Q: What does ML-RPBE give for BiIr2Si2 (110) (P4/nmm)?
A: The ΔE_OH* (RPBE) is -0.45 eV.

Task: estimate the ML-r2SCAN meta-GGA result for Sc$_3$InRu$_3$Rh (R$\bar{3}$, No. 148).
Answer: ω$_p$ 4.15 eV

Q: What does ML-r2SCAN with HSE06 band edges give for an O interstitial (O$_\text{i}$) in In$_6$MoO$_{12}$ (R$\bar{3}$, No. 148) (growth conditions most conducive to defect formation) (remark: further charges may be stable)?
A: The energy of defect formation with the Fermi level at the gap centre is 2.70 eV.

Task: estimate the ML model of a dielectric-dependent hybrid+SOC result for the KNb$_{0.5}$Ta$_{0.5}$O$_3$–SrSnO$_3$ heterointerface, pseudomorphic on PbSnO$_3$(001) (remark: this method failed a lab check).
Answer: conduction-band edge of SrSnO$_3$ above that of KTa$_{0.5}$Nb$_{0.5}$O$_3$ 0.39 eV

Q: What does an ML model of a dielectric-dependent hybrid+SOC give for the β-Al$_{1.25}$In$_{0.5}$Ga$_{0.25}$O$_3$–β-Ga$_{0.5}$Al$_{1.5}$O$_3$ heterointerface, pseudomorphic on β-Ga$_2$O$_3$(010) (remark: this method failed a lab check)?
A: The valence-band edge of β-Al$_{1.25}$In$_{0.5}$Ga$_{0.25}$O$_3$ above that of β-Al$_{1.5}$Ga$_{0.5}$O$_3$ is -0.02 eV.

Task: estimate the ML-r2SCAN meta-GGA result for Mg$_3$Cu$_2$Ge$_4$ (C2/m, No. 12).
Answer: K$_0$ 73 GPa

Q: What does ML-r2SCAN+rVV10 give for Sr$_6$O$_5$I$_2$ (R$\bar{3}$m, No. 166)?
A: The K$_0$ is 52 GPa.

Q: What does ML-r2SCAN+rVV10 give for MgScInTe$_3$ (Cmcm, No. 63)?
A: The hole effective mass is 0.49 m_e.